# Predictions of a model fitted to DFT for real and hypothetical materials (not simulated directly)

We ran ML-r2SCAN+rVV10 on TlSbOSe (Cc) and found that its estimated bandgap is 1.3 eV.
When the (11$\bar{2}$2) facet of Al$_2$Ti$_3$RhBi$_3$ intermetallic (No. 193) is calculated with ML-DFT-PBEsol, the E$_{surf}$ is 0.8 J/m^2.
We ran ML-r2SCAN+D3 on amorphous gallium-selenium-sulfur (25 at.% Ga, 60 at.% Se and 15 at.% S) (remark: a learned potential made the glass) and found that its estimated electronic band gap ignoring tail states is 1.4 eV.
We ran ML-DFT-r2SCAN on lithium strontium chromium selenide (Li$_2$SrCr$_2$Se$_5$) (No. 11) and found that its ε$_s$ is 16.
We ran ML-DFT-r2SCAN on LiSrP (P63/mmc) and found that its clamped-ion permittivity ε$_∞$ computed with the r2SCAN functional is 6.9.
When migration of the Ba vacancy in BaLaO5Ta (#2) (ion charge: 1, path: the easiest) is calculated with ML-HSE06 on a learned potential's paths, the migration energy is 1.6 eV.
When an arsenic vacancy in lithium lanthanum arsenide (Li$_6$LaAs$_3$) (No. 166) (growth conditions most conducive to defect formation) is calculated with ML-r2SCAN with HSE06 band edges (remark: further charges may be stable), the energy of defect formation with the Fermi level at the gap centre is 0.3 eV.
When α-Ga$_2$O$_3$(0001) covered by Ni$_2$In$_3$ is calculated with ML-r2SCAN with HSE06 band edges (remark: this method failed a lab check), the Schottky barrier height for electrons is 1.4 eV.